Pt(001)/lithium niobate-structured LiTaO3(11−20) | ML-r²SCAN+rVV10 (remark: this method failed a lab check) | work of separation 1.40 J/m²
SnGe17Se36 (No. 187) | ML-r²SCAN+rVV10 | bulk modulus 30.8 GPa
Sc2Se2S (R-3m) | ML-r²SCAN+rVV10 (remark: without LO-TO splitting) | highest zone-center phonon frequency 330 cm-1
Cu2HgSnSeS3 (No. 8) | ML-r2SCAN (remark: without LO-TO splitting) | highest zone-center phonon frequency 327 cm-1
a-HfO2 covered by largely disordered ScTc, with 2 O/nm² at the interface | ML-r2SCAN (remark: a learned potential made the glass; this method failed a lab check) | effective work function 3.53 eV
Zn2InFeBi2O10 (No. 148) | ML-r2SCAN | shear modulus 54 GPa
orthorhombic Cu2GeTe3(010)/rhombohedral RbErO2(10-14) interface | ML-r²SCAN+rVV10 with HSE06 band edges (remark: this method failed a lab check; 4f levels left out) | electron barrier 3.20 eV
VPd3/AlGaAs2(001) | ML-r2SCAN | interface energy 0.27 J/m²
C6H5Cl2NaO4S (No. 14) | ML-r²SCAN+rVV10 | hole mass 8.6 m_e
Ba2AuGe3 (No. 69) | ML-r2SCAN | shear modulus 37.4 GPa
Os (No. 223), dilute limit of Te doping | ML-r2SCAN | heat of solution from its element 3.45 eV
MgBe8As6 (No. 11) | ML-HSE06 | estimated band gap 1.04 eV
Sr3Zn4Ga4 (No. 71), neutral strontium-site vacancy (V_{Sr}), under strontium-rich conditions | ML-r2SCAN | formation energy 3.03 eV
Cs2PdBr2Cl2F2 (R-3m) | ML-r²SCAN+rVV10 | bulk modulus 18.2 GPa
GaP–GaAsP (P content 43.75%) heterointerface grown on GaAs(001) | ML-HSE06 + spin-orbit coupling (remark: this method failed a lab check) | electron barrier from the first layer into the second 0.24 eV
amorphous 63.2TiO2·26.3ZrO2·5.3B2O3·5.3SiO2 | ML-r²SCAN+rVV10 (remark: a learned potential made the glass) | Young's modulus 117 GPa
cubic ScNi2(111)/trigonal HfS2(0001) interface | ML-r²SCAN+rVV10 with HSE06 band edges (remark: this method failed a lab check) | electron barrier 0.21 eV
Pt(111)/TaN-terminated TaN(0001) (ε-TaN type) | ML-r²SCAN+rVV10 (remark: this method failed a lab check) | work of separation 2.56 J/m²
MgV4Ni3F20 (No. 143), (10-10) surface plane, from the bulk band edges | ML-HSE06 | ionization energy 7.76 eV
amorphous Fe53Y27Zr10Ga10 oxide | ML-r²SCAN+rVV10 (remark: a learned potential made the glass) | formation energy -2.82 eV/atom
In0.375Al0.625P0.9375Sb0.0625/GaAs0.6875Sb0.3125 on Ge(110) | ML-HSE06 + spin-orbit coupling (remark: this method failed a lab check) | electron barrier from the first layer into the second 0.03 eV
SrIBr2 (C2/m) | ML-r²SCAN+rVV10 | formation energy -1.68 eV/atom
La2O3Al (R-3m), (0001) surface | ML-r2SCAN | work function 3.01 eV
tetragonal NbTe4(100)/cubic InSb(110) interface | ML-r²SCAN+rVV10 with HSE06 band edges (remark: this method failed a lab check) | electron barrier -0.03 eV
amorphous SiO2/HfO2 with a dipole layer of W oxide | ML-r2SCAN (remark: a learned potential made the glass; this method failed a lab check; the HfO2 is largely crystalline) | threshold shift -0.222 V
BaGe7P12 (No. 148) | ML-r²SCAN and r²SCAN+rVV10 | electronic permittivity 11.6
a-SiO2/(Ti,Y)O_x/a-HfO2 (Ti:Y = 50:50 in the interlayer) | ML-r2SCAN (remark: a learned potential made the glass; this method failed a lab check; the HfO2 is largely crystalline) | threshold shift -0.182 V
SrLuCuSe2S (No. 63) | ML-HSE06 | electronic permittivity 6.26
two-layer VBr2Te2 | ML-r²SCAN+rVV10 (remark: this method failed a lab check) | work of separation 0.247 J/m²
PtRu2SiC (Cmcm), (112) surface | ML-r2SCAN | work function 5.01 eV
Bi (No. 166), dilute limit of Ge doping | ML-r²SCAN+rVV10 | heat of solution from its element 0.67 eV
trigonal Pr2O2Se(0001) deposited on tetragonal AgAlTe2(110) | ML-r²SCAN+rVV10 with HSE06 band edges (remark: 4f levels left out) | valence offset (film less substrate) -0.66 eV